Crystal	Space group	Method	Shear modulus [GPa]
Li2La2ThO2S4	P-1, #2	ML-r2SCAN	37.6